Estimated by a model fitted to DFT

At the ML-predicted r2SCAN+rVV10 level, CaH2(001) covered by t-HfO2(001) shows a W_sep of 1.02 J/m². At the ML-predicted r2SCAN+rVV10 level, CuGaSe2(101) covered by MoSe2(0001) shows a W_sep of 0.24 J/m². At the ML-predicted r2SCAN+rVV10 level, CaAg(001) covered by Nb3Si2(111) shows a W_sep of 2.04 J/m². At the ML-predicted r2SCAN+rVV10 level, Sr2NBr(10-14) covered by TiSi(001) (remark: this method failed a lab check: work of separation) shows a W_sep of 1 J/m². According to ML-predicted r2SCAN+rVV10, Be(0001) on ZrO2(111) (baddeleyite structure) (remark: this method failed a lab check: a work of adhesion's change between two substrates) has a W_sep of 1.19 J/m². According to ML-predicted r2SCAN+rVV10, BAs(111)B covered by PdSi(011) (remark: this method failed a lab check: work of separation) has a W_sep of 2.24 J/m². According to ML-predicted r2SCAN+rVV10, InTe(100) covered by LiTl(110) has a W_sep of 0.79 J/m². According to ML-predicted r2SCAN+rVV10, InGaSb2(001) [zincblende (100)] covered by SmSF(001) has a W_sep of 0.44 J/m². At the ML-predicted r2SCAN+rVV10 level, P213 CoSi(100) on Fm-3m YSb(100) shows a W_sep of 2.26 J/m². At the ML-predicted r2SCAN+rVV10 level, Ge(111) covered by Re(0001) (remark: this method failed a lab check: work of separation) shows a W_sep of 2.89 J/m². According to ML-predicted r2SCAN+rVV10, Ag(110) covered by Nb2C(100) has a W_sep of 2.69 J/m². According to ML-predicted r2SCAN+rVV10, the PdCoO2(01−12)–Ta(110) interface (remark: this method has passed no lab check, and failed one on pairs that react) has a W_sep of 3.93 J/m². At the ML-predicted r2SCAN+rVV10 level, SrGd2O4(001) covered by Na(110) (remark: this method failed a lab check: work of separation) shows a W_sep of 0.85 J/m². At the ML-predicted r2SCAN+rVV10 level, Pm-3m PrCd(111) on P-6m2 WN(0001) shows a W_sep of 3.91 J/m². According to ML-predicted r2SCAN+rVV10, YGe3(021) covered by WSi2(101) has a W_sep of 2.2 J/m². According to ML-predicted r2SCAN+rVV10, BaSe(100) covered by Cu2GeSe3(010) has a W_sep of 0.5 J/m². According to ML-predicted r2SCAN+rVV10, R-3c Ni3C(10-14) on Fm-3m BaSe(100) (remark: this method failed a lab check: work of separation) has a W_sep of 1.46 J/m². At the ML-predicted r2SCAN+rVV10 level, Na(100) covered by V3B4(110) shows a W_sep of 1.38 J/m². At the ML-predicted r2SCAN+rVV10 level, Pm-3m Cu3Au(111) on Fm-3m K2O(111) (remark: this method failed a lab check: work of separation) shows a W_sep of 0.62 J/m². According to ML-predicted r2SCAN+rVV10, YPt3(111) covered by V3Sn(110) has a W_sep of 4.67 J/m². According to ML-predicted r2SCAN+rVV10, P63/mmc MoSe2(0001) on Pnma Na2S5(110) has a W_sep of 0.2 J/m². At the ML-predicted r2SCAN+rVV10 level, Cs2SnCl6(110) covered by YH2(110) (remark: this method failed a lab check: work of separation) shows a W_sep of 1.43 J/m². According to ML-predicted r2SCAN+rVV10, Pm-3m HoRh(110) on I4/m Nb5Se4(100) has a W_sep of 1.54 J/m². According to ML-predicted r2SCAN+rVV10, cubic TaN(100) covered by LaPd3(110) has a W_sep of 2.16 J/m². At the ML-predicted r2SCAN+rVV10 level, the corundum-type In2O3(11−20)–Rh(001) interface (remark: this method failed a lab check: a work of adhesion's change between two substrates) shows a W_sep of 2 J/m². At the ML-predicted r2SCAN+rVV10 level, CaWO4(001) covered by TaC(100) (remark: this method failed a lab check: work of separation) shows a W_sep of 1.29 J/m². At the ML-predicted r2SCAN+rVV10 level, Hf2Te(100) covered by CoGe(100) shows a W_sep of 2.49 J/m². According to ML-predicted r2SCAN+rVV10, Ni3B(001) covered by WSi2(001) has a W_sep of 4.7 J/m². According to ML-predicted r2SCAN+rVV10, P-4m2 Ga2AsP(100) [zincblende (110)] on P63/mmc WS2(0001) has a W_sep of 0.26 J/m². According to ML-predicted r2SCAN+rVV10, LaRu2(100) covered by LuIr2(100) has a W_sep of 4.52 J/m². At the ML-predicted r2SCAN+rVV10 level, TiAl3(001) covered by Mo3Al2C(110) shows a W_sep of 3.67 J/m². At the ML-predicted r2SCAN+rVV10 level, F-43m YNiBi(110) on Cmcm BaPdS2(110) shows a W_sep of 1.4 J/m².